ML estimates for materials that may not exist (not calculations).

Calculations on the interface of InAs1−xSbx (x = 0.9375) with Al0.5Ga0.5As0.0625Sb0.9375, (110) orientation, at the in-plane lattice constant of MgS0.625Te0.375 with ML-HSE06+SOC (remark: this method failed a lab check) yield a conduction band offset (Al0.5Ga0.5As0.0625Sb0.9375 relative to InAs0.0625Sb0.9375) of 0.59 eV.
With ML-HSE06+SOC, we obtain for the interface of ZnSe1−xTex (x = 0.6875) with Zn0.25Cd0.125Mg0.625Se, (001) orientation, at the in-plane lattice constant of InP (remark: this method failed a lab check) a conduction band offset (Zn0.25Cd0.125Mg0.625Se relative to ZnSe0.3125Te0.6875) of -0.30 eV.
With ML-HSE06+SOC, we obtain for Ge/GaAs0.1875P0.8125 on GaAs(001) (remark: this method failed a lab check) a conduction band offset (GaAs0.1875P0.8125 relative to Ge) of 0.07 eV.
Calculations on the interface of In0.125Al0.875As0.125Sb0.875 with In0.125Al0.5625Ga0.3125As0.5Sb0.5, (001) orientation, at the in-plane lattice constant of Al0.5625Ga0.4375Sb with ML-HSE06+SOC (remark: this method failed a lab check) yield a conduction band offset (In0.125Al0.5625Ga0.3125As0.5Sb0.5 relative to In0.125Al0.875As0.125Sb0.875) of -0.43 eV.
Calculations on the interface of InxGa1−xAs (x = 0.6875) with In0.375Al0.4375Ga0.1875Sb, (001) orientation, at the in-plane lattice constant of InAs with ML-HSE06+SOC (remark: this method failed a lab check) yield a conduction band offset (In0.375Al0.4375Ga0.1875Sb relative to In0.6875Ga0.3125As) of 1.23 eV.
Calculations on InAs0.0625P0.9375/In0.5625Ga0.4375As on InP(001) with ML-HSE06+SOC (remark: this method failed a lab check) yield a conduction band offset (In0.5625Ga0.4375As relative to InAs0.0625P0.9375) of -0.30 eV.
Calculations on the interface of InxGa1−xAs (x = 0.875) with In0.25Al0.3125Ga0.4375As0.75P0.25, (001) orientation, at the in-plane lattice constant of GaAs with ML-HSE06+SOC (remark: this method failed a lab check) yield a conduction band offset (In0.25Al0.3125Ga0.4375As0.75P0.25 relative to In0.875Ga0.125As) of 0.81 eV.
With ML-HSE06+SOC, we obtain for In0.6875Al0.1875Ga0.125As/Hg0.3125Cd0.6875S on InP(001) (remark: this method failed a lab check) a conduction band offset (Hg0.3125Cd0.6875S relative to In0.6875Al0.1875Ga0.125As) of -0.34 eV.
With ML-HSE06+SOC, we obtain for the interface of AlxGa1−xAs (x = 0.625) with GaP, (001) orientation, at the in-plane lattice constant of InP (remark: this method failed a lab check) a conduction band offset (GaP relative to Al0.625Ga0.375As) of -0.37 eV.
With ML-HSE06+SOC, we obtain for the interface of AlAs1−xSbx (x = 0.1875) with In0.125Al0.875As0.8125Sb0.1875, (001) orientation, at the in-plane lattice constant of ZnTe (remark: this method failed a lab check) a conduction band offset (In0.125Al0.875As0.8125Sb0.1875 relative to AlAs0.8125Sb0.1875) of 0.13 eV.
With ML-HSE06+SOC, we obtain for MgS0.625Te0.375/MgSe0.75Te0.25 on GaSb(001) (remark: this method failed a lab check) a conduction band offset (MgSe0.75Te0.25 relative to MgS0.625Te0.375) of -0.14 eV.
Calculations on the interface of InAs with InxAl1−xP (x = 0.375), (001) orientation, at the in-plane lattice constant of ZnTe with ML-HSE06+SOC (remark: this method failed a lab check) yield a conduction band offset (In0.375Al0.625P relative to InAs) of 0.77 eV.
With ML-HSE06+SOC, we obtain for the interface of AlSb with InxAl1−xSb (x = 0.5625), (001) orientation, at the in-plane lattice constant of InAs (remark: this method failed a lab check) a conduction band offset (In0.5625Al0.4375Sb relative to AlSb) of -0.11 eV.
With ML-HSE06+SOC, we obtain for the interface of GaAs1−xPx (x = 0.3125) with InxAl1−xP (x = 0.375), (110) orientation, at the in-plane lattice constant of Ge (remark: this method failed a lab check) a conduction band offset (In0.375Al0.625P relative to GaAs0.6875P0.3125) of -0.02 eV.
With ML-HSE06+SOC, we obtain for the interface of Zn0.625Cd0.375Se0.875Te0.125 with In0.75Al0.25As0.75P0.25, (110) orientation, at the in-plane lattice constant of GaAs (remark: this method failed a lab check) a conduction band offset (In0.75Al0.25As0.75P0.25 relative to Zn0.625Cd0.375Se0.875Te0.125) of 0.01 eV.
Calculations on the interface of In0.625Al0.375As0.3125P0.6875 with Al0.125Ga0.875As0.8125P0.1875, (110) orientation, at the in-plane lattice constant of GaAs with ML-HSE06+SOC (remark: this method failed a lab check) yield a conduction band offset (Al0.125Ga0.875As0.8125P0.1875 relative to In0.625Al0.375As0.3125P0.6875) of 0.01 eV.
With ML-HSE06+SOC, we obtain for the interface of AlxGa1−xN (x = 0.1875) with InxAl1−xN (x = 0.1875), (0001) orientation, at the in-plane lattice constant of AlN (remark: this method failed a lab check) a conduction band offset (In0.1875Al0.8125N relative to Al0.1875Ga0.8125N) of -0.01 eV.
With ML-HSE06+SOC, we obtain for the interface of ZnxCd1−xSe (x = 0.375) with In0.8125Ga0.1875As0.25P0.75, (001) orientation, at the in-plane lattice constant of InP (remark: this method failed a lab check) a conduction band offset (In0.8125Ga0.1875As0.25P0.75 relative to Zn0.375Cd0.625Se) of 0.04 eV.
With ML-HSE06+SOC, we obtain for the interface of In0.5625Al0.125Ga0.3125Sb with AlSb, (001) orientation, at the in-plane lattice constant of GaSb (remark: this method failed a lab check) a conduction band offset (AlSb relative to In0.5625Al0.125Ga0.3125Sb) of 0.46 eV.
With ML-HSE06+SOC, we obtain for the interface of In0.625Ga0.375As0.8125P0.1875 with In0.6875Ga0.3125As0.75Sb0.25, (001) orientation, at the in-plane lattice constant of AlP0.25Sb0.75 (remark: this method failed a lab check) a conduction band offset (In0.6875Ga0.3125As0.75Sb0.25 relative to In0.625Ga0.375As0.8125P0.1875) of -0.03 eV.
Calculations on AlAs0.3125Sb0.6875/InP0.5Sb0.5 on InP0.5Sb0.5(110) with ML-HSE06+SOC (remark: this method failed a lab check) yield a conduction band offset (InP0.5Sb0.5 relative to AlAs0.3125Sb0.6875) of -0.74 eV.
With ML-HSE06+SOC, we obtain for the interface of Si1−xGex (x = 0.84375) with Si1−xSnx (x = 0.09375), (001) orientation, at the in-plane lattice constant of In0.375Al0.625As (remark: this method failed a lab check) a conduction band offset (Si0.90625Sn0.09375 relative to Si0.15625Ge0.84375) of -0.39 eV.
Calculations on the interface of AlSb with InxAl1−xSb (x = 0.1875), (110) orientation, at the in-plane lattice constant of InP0.75Sb0.25 with ML-HSE06+SOC (remark: this method failed a lab check) yield a conduction band offset (In0.1875Al0.8125Sb relative to AlSb) of -0.06 eV.
With ML-HSE06+SOC, we obtain for Si0.9375Sn0.0625/Al0.1875Ga0.8125As0.1875P0.375Sb0.4375 on Si0.71875Ge0.28125(001) (remark: this method failed a lab check) a conduction band offset (Al0.1875Ga0.8125As0.1875P0.375Sb0.4375 relative to Si0.9375Sn0.0625) of 0.43 eV.